Machine-learning estimates, not calculations

{"formula": "cubic C(111) deposited on SrMoO4(001)", "xc": "ML-r2SCAN+rVV10", "W_sep [J/m^2]": 2.18}
{"formula": "RuAl(100) deposited on cubic GeTe(111)", "xc": "ML-r2SCAN+rVV10", "remark": "this method failed a lab check: work of separation", "W_sep [J/m^2]": 3.96}
{"formula": "Fe(110) deposited on HgIn(10-14)", "xc": "ML-r2SCAN+rVV10", "W_sep [J/m^2]": 2.48}
{"formula": "ZrSi2(010) deposited on KLaO2(10-14)", "xc": "ML-r2SCAN+rVV10", "remark": "this method failed a lab check: work of separation", "W_sep [J/m^2]": 2.08}
{"formula": "Li2O(111) deposited on AlNbO4(001)", "xc": "ML-r2SCAN+rVV10", "W_sep [J/m^2]": 0.93}
{"formula": "Nb3Sn(100) deposited on ZrGe(110)", "xc": "ML-r2SCAN+rVV10", "W_sep [J/m^2]": 3.53}
{"formula": "Sn(110) deposited on AuZn(111)", "xc": "ML-r2SCAN+rVV10", "W_sep [J/m^2]": 1.62}
{"formula": "Pd2Ge(10-10) deposited on CaO(100)", "xc": "ML-r2SCAN+rVV10", "remark": "this method failed a lab check: work of separation", "W_sep [J/m^2]": 1.26}
{"formula": "CoPt(101) deposited on VB2(10-12)", "xc": "ML-r2SCAN+rVV10", "W_sep [J/m^2]": 3.96}
{"formula": "Ru5Si3(110) deposited on ZnSnP2(110)", "xc": "ML-r2SCAN+rVV10", "remark": "this method failed a lab check: work of separation", "W_sep [J/m^2]": 3.01}
{"formula": "Cd(0001) deposited on Bi3Se4(0001)", "xc": "ML-r2SCAN+rVV10", "W_sep [J/m^2]": 0.4}
{"formula": "Ni(111) on Ti5Si3(10−10) (Mn5Si3 structure)", "xc": "ML-r2SCAN+rVV10", "remark": "this method has passed no lab check, and failed one on pairs that react", "W_sep [J/m^2]": 4.64}
{"formula": "Cr(110) deposited on YZn(110)", "xc": "ML-r2SCAN+rVV10", "W_sep [J/m^2]": 2.9}
{"formula": "Cu15Si4(110) deposited on ErAuSn(110)", "xc": "ML-r2SCAN+rVV10", "remark": "this method failed a lab check: work of separation", "W_sep [J/m^2]": 2.59}
{"formula": "Sc2O3(110) deposited on Bi12GeO20(110)", "xc": "ML-r2SCAN+rVV10", "W_sep [J/m^2]": 1.35}
{"formula": "CaMg2As2(0001) deposited on GaP(111)A", "xc": "ML-r2SCAN+rVV10", "W_sep [J/m^2]": 1.02}